# Machine-learning estimates for possibly hypothetical materials (not calculations)

Task: estimate the ML-HSE06 hybrid DFT result for the (110) facet of Fr<sub>2</sub>SeBr<sub>6</sub> [Fm-3m, #225] (from the bulk band edges).
Answer: ionization potential 6.9 eV

Task: estimate the ML-r2SCAN+rVV10 result for Hf(SO<sub>3</sub>)<sub>2</sub> [P1, #1].
Answer: bulk modulus 32 GPa

Q: What does ML-r2SCAN+U give for K<sub>4</sub>Ba<sub>19</sub>Pr<sub>3</sub>Cr<sub>3</sub>O<sub>32</sub> [Cmc2<sub>1</sub>, #36] (remark: without LO-TO splitting)?
A: The highest zone-center phonon is 667 cm-1.

Task: estimate the ML-r2SCAN meta-GGA result for the (010) facet of AgBi<sub>2</sub>TaSe<sub>2</sub>O<sub>10</sub> [P-1, #2].
Answer: ionization potential 5.7 eV

Task: estimate the ML-r2SCAN meta-GGA result for LiCu<sub>2</sub>SbTeS<sub>3</sub> [Pmn2<sub>1</sub>, #31].
Answer: electronic permittivity by r2SCAN 10

Q: What does ML-r2SCAN meta-GGA give for La<sub>2</sub>Si<sub>3</sub>B<sub>3</sub>Mo<sub>9</sub> [P6/mmm, #191]?
A: The bulk modulus is 195 GPa.

Q: What does ML-QSGW give for Fr2Ge2TeAs2Se [Pca21]?
A: The predicted band gap is 2.6 eV.

Q: What does ML-r2SCAN meta-GGA give for Fr<sub>2</sub>LaGdMo<sub>4</sub>O<sub>16</sub> [P2/c, #13]?
A: The electron effective mass is 6 m_e.

Q: What does ML-r2SCAN meta-GGA give for LaYRh<sub>2</sub>Ge<sub>4</sub> [Immm, #71]?
A: The bulk modulus is 114 GPa.

Q: What does ML-r2SCAN+rVV10 with HSE06 band edges give for RuAl(110) on In2O3(0001) (corundum structure)?
A: The electron barrier is -0.5 eV.

Task: estimate the ML-r2SCAN+rVV10 with HSE06 band edges result for monolayer arsenene on NiSi2(111) (remark: this method failed a lab check).
Answer: electron barrier 0.8 eV

Q: What does ML-r2SCAN+rVV10 give for amorphous Si52Mo41N7 at 2.800 g/cm³ (remark: a learned potential made the glass)?
A: The formation energy is 0.0 eV/atom.

Task: estimate the ML-r2SCAN meta-GGA result for Ba<sub>2</sub>Sn<sub>3</sub>O<sub>8</sub> [C2/m, #12].
Answer: mean lattice thermal conductivity with one isotope of each element at 300 K by the Boltzmann equation in r2SCAN 7 W/(m K)

Task: estimate the ML-r2SCAN meta-GGA result for a neutral P-site vacancy in Ca<sub>2</sub>Zn(PO<sub>4</sub>)<sub>2</sub> [P-1, #2] (P-rich limit).
Answer: formation energy 12.4 eV

Task: estimate the ML-r2SCAN meta-GGA result for amorphous Si89Sr7Ti4 oxynitride with 36% N (remark: a learned potential made the glass).
Answer: formation energy -2.2 eV/atom

Task: estimate the ML-r2SCAN+rVV10 result for the (0001) facet of Hg<sub>2</sub>P<sub>2</sub>Se<sub>6</sub> [R-3, #148].
Answer: surface energy 0.1 J/m2